According to ML-r²SCAN, the (041) surface of intermetallic Pd5Zn3 [Pbam, No. 55] has a work function of 4.76 eV. At the ML-r2SCAN+rVV10 level, rhodium(111) on a tetragonal zirconia(001) substrate (remark: this method failed a lab check) shows a work of separation of 1.59 J/m². According to ML-r²SCAN, melt-quenched amorphous Fe–Hf–B (77 at.% Fe, 8 at.% Hf and 15 at.% B) (remark: a learned potential made the glass) has a density of 8.42 g/cm³. At the ML-r²SCAN level, glassy Si0.68Y0.32Ox (remark: a learned potential made the glass) shows a formation energy of -3.19 eV/atom.